| Formula | Space group | Method | Interband imaginary permittivity ε″ at 5 eV |
|---|---|---|---|
| CuNiRh2 | P-4m2 | ML-r2SCAN | 5.02 |
| Ge3Ir2RhZr3 | P-3m1 | ML-r2SCAN | 11.9 |
| IrPd2Si2 | P4/mbm | ML-r2SCAN | 9.3 |
| Ce2In8Pd | P4/mmm | ML-r2SCAN | 7.22 |